Values estimated by a neural network.

| compound | symmetry | system | theory | remark | result |
|---|---|---|---|---|---|
| Cu2CdSiSe4(010) grown on MgTe(10-10) | - | - | ML-r2SCAN+rVV10 with HSE06 band edges | - | valence offset (film less substrate) 0.3 eV |
| monolayer GeS on a Mo(110) electrode | - | - | ML-r2SCAN+rVV10 with HSE06 band edges | this method failed a lab check | electron barrier 1.0 eV |
| Ca3GeS4 | Fmm2 | - | ML-HSE06 | - | predicted band gap 2.0 eV |
| Ba3CaV2TcO11 | P-6, No. 174 | - | ML-r2SCAN | - | predicted band gap 1.4 eV |
| CuGe2AlSe4 | I-4, No. 82 | Cu-on-Al antisite (Cu_{Al}), at the chemical potential limit most favorable to the defect | ML-r2SCAN+rVV10 with HSE06 band edges | further charges may be stable | formation energy with Fermi level in mid gap -0.1 eV |
| Nb3VMn8 | P1, No. 1 | - | ML-r2SCAN | - | predicted band gap 0.0 eV |
| RbCu2S3 | Cmcm | - | ML-r2SCAN+rVV10 | - | predicted band gap 0.0 eV |
| rhombohedral SmOF | - | Sm vacancy (V_{Sm}), at the chemical potential limit most favorable to the defect | ML-r2SCAN with HSE06 band edges | further charges may be stable | formation energy with Fermi level in mid gap 2.2 eV |
| KLi4AlO4 | P21/c, No. 14 | - | ML-r2SCAN | - | mean lattice thermal conductivity with one isotope of each element at 300 K by the Boltzmann equation in r2SCAN 3.0 W/(m K) |
| Ru3La on amorphous SiO2 | - | - | ML-r2SCAN | a learned potential made the glass; this method failed a lab check | effective work function 3.2 eV |
| Tl2YPuS4 | P2/m, No. 10 | - | ML-r2SCAN+rVV10 | - | mean electron effective mass 9 electron masses |
| molybdite-structured MoO3(100) with a TiN(001) overlayer | - | - | ML-r2SCAN+rVV10 | this method failed a lab check | work of separation 1.5 J/m² |
| a-Ge19.9Y17.6O55N7.5 | - | - | ML-r2SCAN | a learned potential made the glass | predicted gap with tail states 3.4 eV |
| Li25Al3Ga2Si5Se10 | P-3m1, No. 164 | 300 K | ML-r2SCAN+rVV10 | - | isotopically pure lattice thermal conductivity 2.8 W/(m K) |
| amorphous Si63Sr37 oxynitride with 16% N | - | - | ML-r2SCAN+rVV10 | a learned potential made the glass | Young's modulus 75 GPa |
| Cu4AsP3Se4O4 | Pm, No. 6 | - | ML-r2SCAN | - | predicted band gap 1.0 eV |
| C6H4CsNO3 | P21/c, No. 14 | H vacancy (V_{H}) | ML-HSE06 | further charges may be stable | transition level above valence band (0/-1) 2.9 eV |
| CaY2In2O7 | P42/mnm, No. 136 | In vacancy (V_{In}), at the chemical potential limit most favorable to the defect | ML-r2SCAN with HSE06 band edges | further charges may be stable | formation energy with Fermi level in mid gap 3.2 eV |
| SrSiO3 | C2/c, No. 15 | substitutional Pt on the Si site (Pt_{Si}) | ML-r2SCAN with HSE06 band edges | further charges may be stable | transition level above valence band (0/-1) 3.8 eV |
| CoGeO3 | C2/c | (13-1) surface | an ML model of the study of adsorption in HSE06+D4 (starting from r2SCAN's structures) | - | adsorption energy of N by HSE06+D4 2.4 eV |
| amorphous germanium-arsenic-tellurium-selenium (22 at.% Ge, 19 at.% As, 48 at.% Te and 11 at.% Se) | - | - | ML-r2SCAN+rVV10 | a learned potential made the glass | Young's modulus 21 GPa |
| a-Zn-Sn-Al-O (cation ratio Zn:Sn:Al = 40:36:24) | - | - | ML-r2SCAN+rVV10 | a learned potential made the glass | formation energy -2.0 eV/atom |
| Ti2Mn8AlSi4 | Pmmn | - | ML-PBEsol | - | formation energy -0.5 eV per atom |
| Bi2PtO5 | Cmcm, No. 63 | Pt-on-Bi antisite (Pt_{Bi}) | ML-DD-RSH-CAM | further charges may be stable | transition level above valence band (+1/0) 0.9 eV |